Properties of Au4InRh
ML-estimated resistivity: 25.6 μΩ cm